formula; symmetry; method; remark; predicted gap slope with log volume [eV]
Li₂Sc₂B₂TeO₁₀; P1̄, No. 2; ML-r2SCAN meta-GGA; -; -4.60
BaCo₂(PO₄)₂; P3̄, No. 147; ML-r²SCAN+U; -; 0.21
BaCu(SeO₄)(OH)₂; P2₁/m, No. 11; ML-r²SCAN+rVV10; -; 0.58
Sr₄CaMg₃Mn₈O₂₄; P6₃/mmc, No. 194; ML-r²SCAN+U; -; -3.34
Be3Al3CdTe5As3; Pba2; ML-r²SCAN+rVV10; -; 1.68
K₄Ge(Te₂O₆)₂; C2/c, No. 15; ML-r²SCAN+rVV10; -; 1.47
Cu₆Zn₃Sn₃Se₄S₈; Cm, No. 8; ML-r2SCAN meta-GGA; -; -2.69
manganese niobium fluoride MnNbF₆; P1̄, No. 2; ML-r²SCAN+U; -; -0.10
thulium actinium scandium oxide TmAcSc₂O₆; Pmc2₁, No. 26; ML-r2SCAN meta-GGA; 4f levels left out; -1.25
GeP; Cmc2₁, No. 36; ML-r²SCAN+rVV10; -; 4.78
manganese niobium molybdenum oxide MnNbMoO₆; P4₂nm, No. 102; ML-r²SCAN+U; -; 4.22
Se₁₄H₁₄CdO₈; P1̄, No. 2; ML-r²SCAN+rVV10; -; 1.20